Estimates for ideal, clean interfaces

{"compound": "3C-Ag(110)/monoclinic molybdenum dioxide (10-1)", "method": "surrogate r²SCAN+rVV10", "interface separation energy [J/m^2]": 0.93}
{"compound": "cubic niobium-tin(100)/rhombohedral sodium azide (01-12)", "method": "surrogate r²SCAN+rVV10", "remark": "this method failed a lab check: work of separation", "interface separation energy [J/m^2]": 1.19}
{"compound": "cubic zirconium nitride (100)/tetragonal Mn2Au(001)", "method": "surrogate r²SCAN+rVV10", "interface separation energy [J/m^2]": 3.46}
{"compound": "Fd-3m ZrW2(100) on Ibam Ti6Ge5(010)", "method": "surrogate r²SCAN+rVV10", "interface separation energy [J/m^2]": 4}
{"compound": "Pm-3m PdCu3(100) on Pa-3 RuSe2(100)", "method": "surrogate r²SCAN+rVV10", "remark": "this method failed a lab check: work of separation", "interface separation energy [J/m^2]": 1.99}
{"compound": "tetragonal tin(101)/fcc copper(110)", "method": "surrogate r²SCAN+rVV10", "interface separation energy [J/m^2]": 2.25}
{"compound": "I-42d SiO2(001) on Fd-3m Gd2Ti2O7(100)", "method": "surrogate r²SCAN+rVV10", "interface separation energy [J/m^2]": 2.06}
{"compound": "1T-PtTe2(0001)/tetragonal bismuth oxyiodide (001)", "method": "surrogate r²SCAN+rVV10", "remark": "this method failed a lab check: work of separation", "interface separation energy [J/m^2]": 0.25}